Estimated by a model fitted to DFT

At the estimated HSE06 level, the Ag_Si-N_i pair in 4H-SiC (remark: shallow levels aren't counted) shows a CBM-referenced depth of ε(0/-1) of 1.9 eV. At the ML-estimated HSE06 level, the nearest-neighbour pair of Cd on the Ga sublattice and a single Cu interstitial in β-Ga2O3 (remark: shallow levels aren't counted) shows a +1/0 thermodynamic level below the CBM of 1.86 eV. According to ML-predicted HSE06, a complex of lanthanum replacing a zinc atom and substitutional selenium on the zinc sublattice in sphalerite ZnSe (remark: shallow levels aren't counted) has a CBM-referenced depth of ε(+2/+1) of 2.28 eV. According to ML-HSE06, substitutional Sb on the In sublattice beside O at a P site in zinc-blende InP (remark: shallow levels aren't counted) has a +3/+1 transition level relative to the CBM (downward) of 1.24 eV. According to estimated HSE06, the nearest-neighbour pair of Ti on the Ga sublattice and the Ca_Ga substitutional defect in wurtzite GaN (P63mc) (remark: shallow levels aren't counted) has a E_C − ε(+1/0) of 3.07 eV. According to surrogate HSE06, the nearest-neighbour configuration of Si on the B sublattice and the Co_i defect in zinc-blende BAs (remark: shallow levels aren't counted) has a transition level below conduction band (+1/0) of 0.23 eV. At the estimated HSE06 level, interstitial Na next to interstitial Na in α-quartz SiO2 (remark: shallow levels aren't counted) shows a ε(+2/0) measured down from the conduction band edge of 2.65 eV. At the ML-HSE06 level, an extra Co atom between lattice sites paired with interstitial Fe at nearest-neighbour distance in hexagonal La2O3 (remark: shallow levels aren't counted) shows a +4/+3 level below the conduction band minimum of 3.23 eV. According to ML-predicted HSE06, the Fe_Zr-Ga_Zr complex in HfZrO4 (Pc) (an ordered alloy) (remark: shallow levels aren't counted) has a CBM-referenced depth of ε(+2/+1) of 5.17 eV. At the ML-HSE06 level, carbon replacing an oxygen atom paired with a Re_Zr substitution in m-ZrO2 (remark: shallow levels aren't counted) shows a charge transition level (-1/-2) below the conduction band minimum of 0.62 eV. At the surrogate HSE06 level, Te on Si's site next to interstitial vanadium (V, which isn't a vacancy) in diamond cubic Si (Fd-3m) (remark: shallow levels aren't counted) shows a (+/2+) thermodynamic transition level below the conduction band edge of 0.84 eV. At the surrogate HSE06 level, one Re atom in place of a host Hf atom in the first coordination shell of the Te_O substitutional defect in HfO2 (Pca21) (remark: shallow levels aren't counted) shows a CBM-referenced depth of ε(+2/+1) of 3.4 eV.